Estimated by a model fitted to DFT

Al2O3 (R-3c, rhombohedral), Se interstitial migration, corundum, 2+ charge state | ML-predicted DFT-HSE06 | migration barrier: 2.45 eV
ferroelectric orthorhombic HfO2, V_O-Co_i | ML-DFT-HSE06 (remark: shallow levels aren't counted) | (5+/4+) thermodynamic transition level below the conduction band edge: 4.85 eV
3C-SiC, Ge_Si-V_C | surrogate DFT-HSE06 (remark: shallow levels aren't counted) | (2+/+) thermodynamic transition level below the conduction band edge: 0.53 eV